# Estimates from a network trained on simulations for real and hypothetical materials

Calculations on orthorhombic Ga1 Mg2 Sn1 (space group #38) with ML-DFT-r2SCAN yield an imaginary dielectric function ε_2 (interband only) at 2 eV of 34.
With ML-DFT-r2SCAN, we obtain for orthorhombic As1 C2 Te1 Zr4 (space group #59) an imaginary dielectric function ε_2 (interband only) at 2 eV of 13.
With ML-DFT-r2SCAN, we obtain for orthorhombic Hf1 Ir1 Ni1 Rh1 (space group #47) an imaginary dielectric function ε_2 (interband only) at 2 eV of 17.
Calculations on orthorhombic Ag1 Au3 Mg2 (space group #65) with ML-DFT-r2SCAN yield an imaginary dielectric function ε_2 (interband only) at 2 eV of 12.
With ML-DFT-r2SCAN, we obtain for tetragonal As2 P1 Te3 Zr6 (space group #139) an imaginary dielectric function ε_2 (interband only) at 2 eV of 14.
Calculations on monoclinic P6 Sc5 Zr1 (space group #12) with ML-DFT-r2SCAN yield an imaginary dielectric function ε_2 (interband only) at 2 eV of 13.
Calculations on trigonal Ca2 Ge1 Pt4 Sn3 (space group #150) with ML-DFT-r2SCAN yield an imaginary dielectric function ε_2 (interband only) at 2 eV of 14.
With ML-DFT-r2SCAN, we obtain for Y3Rh2Si2 (space group Pbcm) an imaginary dielectric function ε_2 (interband only) at 2 eV of 18.
Calculations on La8In5Sn18Pt2 (space group Pmn21) with ML-DFT-r2SCAN yield an imaginary dielectric function ε_2 (interband only) at 2 eV of 23.
Calculations on trigonal As2 C2 Nb1 Ta3 (space group #156) with ML-DFT-r2SCAN yield an imaginary dielectric function ε_2 (interband only) at 2 eV of 21.
With ML-DFT-r2SCAN, we obtain for hexagonal Al4 Ga1 Mg1 Sc1 (space group #187) an imaginary dielectric function ε_2 (interband only) at 2 eV of 33.
Calculations on orthorhombic Al1 Sb1 Sc2 (space group #63) with ML-DFT-r2SCAN yield an imaginary dielectric function ε_2 (interband only) at 2 eV of 16.
With ML-DFT-r2SCAN, we obtain for tetragonal Al12 Er3 Fe16 Nb8 (space group #139) an imaginary dielectric function ε_2 (interband only) at 2 eV of 24.
Calculations on tetragonal La10 P2 Ru2 Zn3 (space group #129) with ML-DFT-r2SCAN yield an imaginary dielectric function ε_2 (interband only) at 2 eV of 17.
Calculations on monoclinic Ca7 Pd5 (space group #12) with ML-DFT-r2SCAN yield an imaginary dielectric function ε_2 (interband only) at 2 eV of 9.
Calculations on Eu3LaTa2S9 (space group C2) with ML-DFT-r2SCAN yield an imaginary dielectric function ε_2 (interband only) at 2 eV of 1.9.